Predictions of a model fitted to DFT for known or invented materials (not calculations)

ML-r²SCAN run on olivine Fe₂SiS₄, 300 K finished: isotopically pure lattice thermal conductivity = 2.6 W/m-K
ML-r²SCAN+U run on Co1 F4 Rb1 (space group P-1, #2) finished: average electron effective mass = 41 m0